Properties predicted by machine learning for materials that may not exist

ML-r2SCAN+rVV10 run on amorphous Si79Sr21 oxide (remark: a learned potential made the glass) finished: density = 2.80 g/cm³
ML-r2SCAN+rVV10 run on a-Al25.9Y16.4La3.2O27.3N27.3 (remark: a learned potential made the glass) finished: density = 4.23 g/cm³
ML-r2SCAN+rVV10 run on amorphous Al59Ti19Y11Si11 oxide (remark: a learned potential made the glass) finished: density = 3.50 g/cm³
ML-r2SCAN+rVV10 run on amorphous Hf38Sc34Ti28 oxide (remark: a learned potential made the glass) finished: density = 6.22 g/cm³
ML-r2SCAN+rVV10 run on amorphous Si54W46 oxide (remark: a learned potential made the glass) finished: density = 3.93 g/cm³
ML-r2SCAN run on amorphous Co72Mg20Ti8 (remark: a learned potential made the glass) finished: density = 6.60 g/cm³
ML-r2SCAN+rVV10 run on amorphous Na54Hf46 oxide (remark: a learned potential made the glass) finished: density = 6.28 g/cm³
ML-r2SCAN+rVV10 run on amorphous germanium-tellurium-selenium (3 at.% Ge, 36 at.% Te and 61 at.% Se) (remark: a learned potential made the glass) finished: density = 4.90 g/cm³
ML-r2SCAN+rVV10 run on amorphous Ta59La28Hf13 oxide (remark: a learned potential made the glass) finished: density = 7.65 g/cm³
ML-r2SCAN+rVV10 run on a-Si-In-P-O (cation ratio Si:In:P = 61:22:17) (remark: a learned potential made the glass) finished: density = 3.11 g/cm³
ML-r2SCAN+rVV10 run on a-Al36.1Ge5.4O45.6N12.9 (remark: a learned potential made the glass) finished: density = 3.42 g/cm³
ML-r2SCAN run on amorphous strontium-iron-palladium alloy (66 at.% Sr, 28 at.% Fe and 6 at.% Pd) (remark: a learned potential made the glass) finished: density = 3.62 g/cm³
ML-r2SCAN+rVV10 run on amorphous Co57Sr16Bi15B12 oxide (remark: a learned potential made the glass) finished: density = 5.70 g/cm³
ML-r2SCAN+rVV10 run on a-Si25.7Mg7.5Sr4.6Pb3.7O41.6N17 (remark: a learned potential made the glass) finished: density = 3.57 g/cm³
ML-r2SCAN+rVV10 run on amorphous Y58Zr42 oxide (remark: a learned potential made the glass) finished: density = 5.29 g/cm³
ML-r2SCAN+rVV10 run on a-La21.2Sn19.5O36.2N23.1 (remark: a learned potential made the glass) finished: density = 6.32 g/cm³
ML-r2SCAN+rVV10 run on a-Ti-Sr-Zr-Ta-O (cation ratio Ti:Sr:Zr:Ta = 44:30:15:11) (remark: a learned potential made the glass) finished: density = 4.85 g/cm³
ML-r2SCAN+rVV10 run on amorphous In59Ga36Zn5 oxide (remark: a learned potential made the glass) finished: density = 6.30 g/cm³
ML-r2SCAN+rVV10 run on amorphous bismuth-arsenic-tellurium (16 at.% Bi, 25 at.% As and 59 at.% Te) (remark: a learned potential made the glass) finished: density = 5.79 g/cm³
ML-r2SCAN+rVV10 run on amorphous In44Zn42Sn14 oxide (remark: a learned potential made the glass) finished: density = 6.44 g/cm³
ML-r2SCAN+rVV10 run on amorphous Si53Ca27Al20 oxide (remark: a learned potential made the glass) finished: density = 2.65 g/cm³
ML-r2SCAN+rVV10 run on a-Al-Hf-Si-O (cation ratio Al:Hf:Si = 43:37:20) (remark: a learned potential made the glass) finished: density = 5.60 g/cm³
ML-r2SCAN+rVV10 run on a-Ga23.9Sr15.9La4.4O50.1N5.6 (remark: a learned potential made the glass) finished: density = 5.02 g/cm³
ML-r2SCAN+rVV10 run on a-Si28.6Ti8.1O43.7N19.7 (remark: a learned potential made the glass) finished: density = 2.82 g/cm³
ML-r2SCAN+rVV10 run on amorphous germanium-silicon-arsenic-selenium (47 at.% Ge, 13 at.% Si, 12 at.% As and 28 at.% Se) (remark: a learned potential made the glass) finished: density = 4.60 g/cm³
ML-r2SCAN+rVV10 run on amorphous lithium-arsenic-selenium (8 at.% Li, 26 at.% As and 66 at.% Se) (remark: a learned potential made the glass) finished: density = 4.37 g/cm³
ML-r2SCAN+rVV10 run on amorphous Ge29S53Se18 (remark: a learned potential made the glass) finished: density = 2.96 g/cm³
ML-r2SCAN run on amorphous cobalt-antimony alloy (92 at.% Co and 8 at.% Sb) (remark: a learned potential made the glass) finished: density = 8.90 g/cm³
ML-r2SCAN+rVV10 run on amorphous germanium-arsenic-antimony-tellurium (17 at.% Ge, 28 at.% As, 18 at.% Sb and 37 at.% Te) (remark: a learned potential made the glass) finished: density = 5.49 g/cm³
ML-r2SCAN+rVV10 run on a-(Te0.89Si0.11)O2 (remark: a learned potential made the glass) finished: density = 5.32 g/cm³
ML-r2SCAN+rVV10 run on amorphous Fe89Si6Sr5 oxide (remark: a learned potential made the glass) finished: density = 4.90 g/cm³
ML-r2SCAN run on amorphous nickel-iridium-silicon-nitrogen (63 at.% Ni, 22 at.% Ir, 6 at.% Si and 9 at.% N) (remark: a learned potential made the glass) finished: density = 12.03 g/cm³